Compound & Method & Electron injection barrier [eV] \\
\hline
Ag(001) deposited on Al2SiO5(001) (andalusite type) & ML-r2SCAN+rVV10 with HSE06 band edges & 3.5 \\